Estimates, from a fitted model

For each compound: ML-estimated atomic volume [Å³]; ML-estimated Debye temperature [K]; ML-estimated melting temperature T_m [K]
I41/a Cs3CF7, 20.7 158 610
NdP2Ir3O22 (#14), 16.61 235 650
BaH2P2S8Sr, 22.4 238 970
SrTe8Se6F4, 27.1 163 660
Nd4Mo4O11, 12.83 436 2000
Cs2H4RuNBr5O3 (#14), 22.5 135 510
SrNdSb2, 32.2 216 1800
Ta2Al, 16.96 339 2300
CsH3C3SBr2O3, 17.52 158 400
Sr2CoCBr2O3, 18.73 239 1200
CeSi13, 18.77 501 1300
Dy4Tl12Fe, 25.0 148 1000
TlPb1.9Sn0.1Cl5, 27.8 140 680
Ba2La(SrO2)4, 18.57 347 2100
La3PrCo7.52Sr0.48P8, 16.46 391 1600
Hg8Cs5F2IN3O, 28.6 114 720
MgTe2H4C6O10, 13.54 260 570
LiTlPO3F, 14.59 260 830
ReOCl, 19.06 194 1000
CsRhC4O4, 20.4 205 770
CoTa1.18Nb0.82O6, 11.38 466 1900
Rb2Sm4Ta2Na2O13, 15.41 355 2000
SrCBrNO, 18.25 248 950
CsAlS2, 29.9 187 1300
K2OsBr3Cl3O5, 24.6 136 420
Ti3GaN, 13.65 514 2000
RbPb7, 32.7 103 600
BaZnBr4, 33.0 152 860
Y2K2MnSe2F6, 18.97 304 1300
Nb2InN, 15.11 368 1900
Y0.4Sr0.6CoO3, 10.94 477 1600
Zr3Ga3H5SO7, 12.43 382 1100